Estimated by a model fitted to DFT

estimated HSE06 hybrid DFT gives F on C's site next to Zr on C's site in 4H-SiC [P63mc] a binding energy (positive means attraction) for F_C[+1] + Zr_C[+1] -> (F_C–Zr_C)[+2] of 1.56 eV.

ML-HSE06 hybrid DFT gives niobium substituting for zinc neighboring magnesium substituting for zinc (Nb_Zn–Mg_Zn) in wurtzite zinc(II) oxide a binding energy (positive means attraction) for Mg_Zn[0] + Nb_Zn[+3] -> (Mg_Zn–Nb_Zn)[+3] of 0 eV.

ML-estimated HSE06 hybrid DFT gives lithium at an interstitial site neighboring strontium substituting for hafnium (Li_i–Sr_Hf) in ferroelectric orthorhombic hafnium dioxide a binding energy (positive means attraction) for Fermi level at the host's own trapped hole's level of -0.06 eV.

ML-HSE06 hybrid DFT predicts that titanium substituting for lanthanum neighboring nickel substituting for aluminum (Ti_La–Ni_Al) in rhombohedral lanthanum aluminum oxide has a binding energy (positive means attraction) for Fermi energy at the valence band edge of 0.01 eV.